Surrogate-model predictions

Q: What does ML-estimated r²SCAN+rVV10 give for La(111)/RuB$_{2}$(110) (remark: this method has passed no lab check, and failed one on pairs that react)?
A: The interfacial work of separation is 3.1 J/m^2.

Task: estimate the ML-estimated r²SCAN+rVV10 result for the cubic Pd$_{3}$Sn(100)/TiSi$_{2}$(010) (Fddd) interface.
Answer: interfacial work of separation 3.8 J/m^2

Q: What does ML-estimated r²SCAN+rVV10 give for Pm-3m YZn(111) on Fm-3m ThP(100)?
A: The interfacial work of separation is 1.9 J/m^2.

Q: What does ML-estimated r²SCAN+rVV10 give for the cubic HfIr$_{3}$(100)/cubic TaIr$_{3}$(111) interface?
A: The interfacial work of separation is 5.6 J/m^2.

Task: estimate the ML-estimated r²SCAN+rVV10 result for Na(110)/LiTaO$_{3}$(10−10) (remark: this method failed a lab check: a work of adhesion's change between two substrates).
Answer: interfacial work of separation 0.8 J/m^2

Task: estimate the ML-estimated r²SCAN+rVV10 result for the tetragonal Ti$_{5}$Si$_{4}$(100)/orthorhombic AuSn$_{4}$(001) interface.
Answer: interfacial work of separation 2.1 J/m^2

Task: estimate the ML-estimated r²SCAN+rVV10 result for Fm-3m Au(100) on P-31m Ta2N(0001).
Answer: interfacial work of separation 4.7 J/m^2

Task: estimate the ML-estimated r²SCAN+rVV10 result for Pnma Co2Si(100) on Pca21 HfO2(100) (remark: this method failed a lab check: work of separation).
Answer: interfacial work of separation 2 J/m^2

Q: What does ML-estimated r²SCAN+rVV10 give for the cubic HfW$_{2}$(100)/rhombohedral Bi$_{3}$Se$_{4}$(0001) interface?
A: The interfacial work of separation is 3.4 J/m^2.

Q: What does ML-estimated r²SCAN+rVV10 give for the cubic TbHg(100)/tetragonal BaZrN$_{2}$(001) interface (remark: this method failed a lab check: work of separation)?
A: The interfacial work of separation is 1.4 J/m^2.

Q: What does ML-estimated r²SCAN+rVV10 give for the rhombohedral Th$_{3}$N$_{4}$(0001)/trigonal MgBe$_{2}$N$_{2}$(0001) interface?
A: The interfacial work of separation is 0.8 J/m^2.

Q: What does ML-estimated r²SCAN+rVV10 give for the hexagonal Ti$_{3}$AlC$_{2}$(0001)/cubic YB$_{12}$(110) interface?
A: The interfacial work of separation is 5.5 J/m^2.

Task: estimate the ML-estimated r²SCAN+rVV10 result for the tetragonal Mo$_{5}$Ge$_{3}$(101)/hexagonal SrAg$_{5}$(11-21) interface.
Answer: interfacial work of separation 2.5 J/m^2

Q: What does ML-estimated r²SCAN+rVV10 give for the TaN(10-10) (P-62m)/rhombohedral HgIn(01-12) interface?
A: The interfacial work of separation is 2.3 J/m^2.

Task: estimate the ML-estimated r²SCAN+rVV10 result for the cubic HfRu(100)/cubic PbSe(111) interface (remark: this method failed a lab check: work of separation).
Answer: interfacial work of separation 2.6 J/m^2

Task: estimate the ML-estimated r²SCAN+rVV10 result for the tetragonal In(110)/orthorhombic AlInN$_{2}$(110) [wurtzite (10-10)] interface (remark: this method failed a lab check: work of separation).
Answer: interfacial work of separation 1.4 J/m^2